Formula & Symmetry & System & Functional & Remark & Result \\
\hline
Hf7Tb2(0001) surface & P-3m1, No. 164 & - & ML-DFT-r2SCAN & - & work function 3.30 eV \\
PSi2Ta5 & I4/mcm, No. 140 & - & ML-DFT-r2SCAN & - & plasma frequency 4.32 eV \\
KNbO3/BiLuO3 on LaAl0.5Y0.5O3(001) & - & - & an ML model of a dielectric-dependent hybrid + SOC & this method failed a lab check & electron barrier from the first layer into the second 1.71 eV \\
TiO2(101) (P4_2/mnm) with a La2O2Se(0001) overlayer & - & - & ML-r2SCAN+rVV10 with HSE06 band edges & - & valence offset (film less substrate) 1.18 eV \\
CsTl3Sn4S6 & R3 & Pb on Tl's site, in the growth that favours it most & ML-r2SCAN+rVV10 with HSE06 band edges & further charges may be stable & formation energy with Fermi level in mid gap 0.42 eV \\
S12Sc3SiY3Zr & Pnnm, No. 58 & - & ML-DFT-r2SCAN & - & shear modulus 42.2 GPa \\
Al0.25Ga0.75As0.625P0.375/GaAs on GaAs0.125P0.875(001) & - & - & ML-HSE06 + SOC & this method failed a lab check & electron barrier from the first layer into the second 0.00 eV \\
ordered Ba0.5Sr0.5S & P4/mmm, No. 123 & - & ML-r2SCAN+rVV10 & - & electron effective mass 0.43 electron masses \\
β-Al0.75In0.5Ga0.75O3/β-Ga2O3 on β-Ga2O3(001) & - & - & an ML model of a dielectric-dependent hybrid + SOC & this method failed a lab check & hole barrier from the first layer into the second 0.11 eV \\
F12Hg3Li2Na4 & P3m1, No. 156 & - & ML-r2SCAN and r2SCAN+rVV10 & - & static dielectric constant 8.6 \\
DyRhSi & Pnma & - & ML-DFT-r2SCAN & - & bulk modulus 136 GPa \\
CuSe4SiTm & I-4, No. 82 & - & ML-r2SCAN+rVV10 & - & mean lattice thermal conductivity with one isotope of each element at 300 K by the Boltzmann equation in r2SCAN 0.98 W/(m K) \\
TiSe2/1L GaTe contact & - & - & ML-r2SCAN+rVV10 with HSE06 band edges & this method failed a lab check & electron barrier 1.67 eV \\
Cs2ZrCl6(111) contacted by TaB(001) & - & - & ML-r2SCAN+rVV10 with HSE06 band edges & this method failed a lab check & electron barrier 0.46 eV \\
amorphous Ni75Si12Al13 oxide & - & - & ML-r2SCAN+rVV10 & a learned potential made the glass & formation energy -2.02 eV/atom \\
CaS(100) with a Mg2SiO4(100) overlayer & - & - & ML-r2SCAN+rVV10 with HSE06 band edges & - & valence offset (film less substrate) -2.10 eV \\
Cr3N11U3W3(100) surface & Ia-3d, No. 230 & - & ML-DFT-r2SCAN & - & surface energy 2.02 J/m² \\
Sc3Ti5(0001) surface & P6_3/mcm, No. 193 & - & ML-DFT-r2SCAN & - & work function 3.60 eV \\
LaTaO2(IO3)4·H2O & P21 & - & ML-DFT-HSE06 & - & estimated band gap 4.77 eV \\
LaSc6Sn5 & Imma, No. 74 & - & ML-DFT-r2SCAN & without LO-TO splitting & highest zone-center phonon 230 cm⁻¹ \\
BaFe2GeSe6(001) surface & P4/ncc, No. 130 & - & ML-DFT-r2SCAN & - & surface energy 0.29 J/m² \\
Al5Ni4S(103) surface & I4/mmm, No. 139 & - & ML-DFT-r2SCAN & - & work function 4.52 eV \\
amorphous strontium yttrium silicon oxide (Y/(Sr+Y+Si) = 0.4, Si/(Sr+Y+Si) = 0.11) & - & - & an ML model of a learned potential & - & density 4.43 g/cm³ \\
PtW(111) surface & Fd-3m, No. 227 & - & ML-DFT-r2SCAN & - & surface energy 2.54 J/m² \\
Ba3Bi2O14W & P-1, No. 2 & temperature: 300 & ML-DFT-r2SCAN & - & mean lattice thermal conductivity with one isotope of each element at 300 K by the Boltzmann equation in r2SCAN 1.41 W/(m K) \\
Ti3SeS8 & R-3m & - & ML-DFT-HSE06 & - & electronic permittivity 12.1 \\
C32Ga7Hf16Ta8Tl & Cm, No. 8 & - & ML-DFT-r2SCAN & - & electronic permittivity by r2SCAN 12.5 \\
La2ReO5 & I4/m & - & ML-DFT-r2SCAN & without LO-TO splitting & highest zone-center phonon 758 cm⁻¹ \\
Cmcm TiSi2(021) on I-42m Zr3GeO8(001) & - & - & ML-r2SCAN+rVV10 with HSE06 band edges & this method failed a lab check & electron barrier 1.19 eV \\
amorphous zinc tungsten silicon oxide (W/(Zn+W+Si) = 0.39, Si/(Zn+W+Si) = 0.11) & - & - & ML-DFT-r2SCAN & a learned potential made the glass & static dielectric constant 10.3 \\
Mg3Ca electrode on a-Al2O3, interfacial oxygen 4.5 nm⁻² & - & - & ML-DFT-r2SCAN & a learned potential made the glass & unrelaxed work of separation 2.48 J/m² \\
PbO(100) contacted by Al(110) & - & - & ML-r2SCAN+rVV10 with HSE06 band edges & this method failed a lab check & electron barrier 0.72 eV \\